Surrogate-model predictions

| Crystal | Method | Remark | Ideal work of separation [J m-2] |
|---|---|---|---|
| orthorhombic Zr$_2$Se(010) deposited on δ-ZnCl$_2$(100) | estimated r2SCAN+rVV10 | this method failed a lab check: work of separation | 1.61 |
| bcc Li(100) deposited on tetragonal Ca$_2$ZnN$_2$(001) | estimated r2SCAN+rVV10 | this method failed a lab check: work of separation | 1.34 |
| bcc Mo(110) deposited on hexagonal AlB$_2$(10$\bar{1}$2) | estimated r2SCAN+rVV10 | - | 4.02 |
| orthorhombic SrH$_2$(100) deposited on rhombohedral Ag$_3$AsSe$_3$(11$\bar{2}$0) | estimated r2SCAN+rVV10 | - | 0.91 |
| rhombohedral Pt$_3$Te$_4$(0001) deposited on xenotime TbPO$_4$(100) | estimated r2SCAN+rVV10 | this method failed a lab check: work of separation | 0.31 |
| bcc Nb(110) deposited on trigonal BeF$_2$(10$\bar{1}$0) | estimated r2SCAN+rVV10 | this method failed a lab check: work of separation | 0.95 |
| P-62m Pd2Si(11-21) on I4/mcm Pt3Ge(101) | estimated r2SCAN+rVV10 | - | 3.15 |
| cubic MgSe(100) deposited on rhombohedral NaLuS$_2$(10$\bar{1}$4) | estimated r2SCAN+rVV10 | - | 1.14 |